| formula | symmetry | system | theory | remark | result |
|---|---|---|---|---|---|
| InGaAs (50% In)/Zn0.9375Mg0.0625S0.3125Se0.6875 heterojunction, strained to InP (001) | - | - | ML-HSE06 + SOC | this method failed a lab check | Ec(Zn0.9375Mg0.0625S0.3125Se0.6875) - Ec(In0.5Ga0.5As) 0.59 eV |
| CaZnP2O7(001) surface | P-1 | from the bulk band edges | ML-HSE | - | VBM depth below vacuum 8.97 eV |
| Cs3Ba2Y3Mg4Sb7 | Pmn21 | - | ML-r²SCAN+rVV10 | - | bulk modulus B 28.0 GPa |
| Ag2MgGeS4 | I-4 | silver-on-magnesium antisite (AgMg) | ML-r²SCAN with HSE06 band edges | further charges may be stable | ε(0/-) − Ev 0.77 eV |
| MoMg electrode on amorphous HfO2 | - | - | ML-r²SCAN | a learned potential made the glass | unrelaxed work of separation 1.96 J m-2 |
| LaMgCu2 | P6_3/mmc | neutral missing lanthanum atom (VLa), La-rich conditions | ML-r²SCAN | - | formation enthalpy 2.67 eV |
| amorphous arsenic-antimony-selenium-sulfur (14 at.% As, 18 at.% Sb, 16 at.% Se and 52 at.% S) | - | - | ML-r²SCAN+D3 | a learned potential made the glass | formation energy per atom (ΔEf) -0.08 eV atom⁻¹ |
| Ca (111)/VC (001) interface | - | - | ML-r²SCAN+rVV10 | this method failed a lab check | interface separation energy 1.90 J m-2 |